Ba2Y2O5 (space group #12), Zn interstitial by an ML model of the study of a defect (r2SCAN, against HSE06's band edges) (remark: further charges may be stable) → defect's formation energy in mid-gap, under the growth that favours it 1.19 eV
RbAg2BO3 (space group #59), F substituting for O, at the chemical potential limit most favorable to the defect by ML-r2SCAN with HSE06 band edges (remark: further charges may be stable) → formation energy with Fermi level in mid gap 1.63 eV
BiSb7Te12 (space group C2/m), Pd on Sb's site by an ML model of the study of a defect (r2SCAN+rVV10, against HSE06's band edges) (remark: further charges may be stable) → defect's formation energy in mid-gap, under the growth that favours it 0.63 eV
Cu2InGaS4 (space group #82), Sn substituting for In, at the chemical potential limit most favorable to the defect by ML-r2SCAN with HSE06 band edges (remark: further charges may be stable) → formation energy with Fermi level in mid gap 0.46 eV
Ag2ZnSiS4 (space group #31), Cl substituting for S by an ML model of the study of a defect (r2SCAN+rVV10, against HSE06's band edges) (remark: further charges may be stable) → defect's formation energy in mid-gap, under the growth that favours it 1.11 eV
Sr2GaTaO6 (strontium gallium tantalate) (space group #87), C substituting for O, at the chemical potential limit most favorable to the defect by ML-r2SCAN with HSE06 band edges (remark: further charges may be stable) → formation energy with Fermi level in mid gap 3.95 eV
Al4AsP3 (space group #38), Al vacancy, at the chemical potential limit most favorable to the defect by ML-r2SCAN+rVV10 with HSE06 band edges (remark: further charges may be stable) → formation energy with Fermi level in mid gap 3.68 eV
BaZn2Si2O7 (space group #63), Cl substituting for O, at the chemical potential limit most favorable to the defect by ML-r2SCAN with HSE06 band edges (remark: further charges may be stable) → formation energy with Fermi level in mid gap 1.24 eV
ScGa7N8 (space group Cm), interstitial P by an ML model of the study of a defect (r2SCAN, against HSE06's band edges) (remark: further charges may be stable) → defect's formation energy in mid-gap, under the growth that favours it 5.39 eV
ZnInGaO4 (indium gallium zinc oxide) (space group #8), F substituting for O, at the chemical potential limit most favorable to the defect by ML-r2SCAN with HSE06 band edges (remark: further charges may be stable) → formation energy with Fermi level in mid gap -1.12 eV
Ca3In2N4 (space group #15), In-on-N antisite defect, at the chemical potential limit most favorable to the defect by ML-r2SCAN with HSE06 band edges (remark: further charges may be stable) → formation energy with Fermi level in mid gap 4.04 eV
BaTe (barium telluride) (space group #1), K substituting for Ba, at the chemical potential limit most favorable to the defect by ML-r2SCAN+rVV10 with HSE06 band edges (remark: further charges may be stable) → formation energy with Fermi level in mid gap 0.00 eV
BeMgSn2Sb4 (space group #82), H interstitial by an ML model of the study of a defect (r2SCAN+rVV10, against HSE06's band edges) (remark: further charges may be stable) → defect's formation energy in mid-gap, under the growth that favours it 1.75 eV
Zn2MoO4(TeO3) (space group #4), H interstitial, at the chemical potential limit most favorable to the defect by ML-r2SCAN with HSE06 band edges (remark: further charges may be stable) → formation energy with Fermi level in mid gap 0.33 eV
B2O3 (boron trioxide) (space group #36), Cl substituting for O, at the chemical potential limit most favorable to the defect by ML-r2SCAN with HSE06 band edges (remark: further charges may be stable) → formation energy with Fermi level in mid gap 3.45 eV
Sr2GaGeN (space group #11), Pm substituting for Ga, at the chemical potential limit most favorable to the defect by ML-r2SCAN with HSE06 band edges (remark: further charges may be stable) → formation energy with Fermi level in mid gap 2.31 eV